ML-DFT (r2SCAN) gives a Ru<sub>2</sub>Si contact on Ge(001) an interface energy of 0.80 J/m2.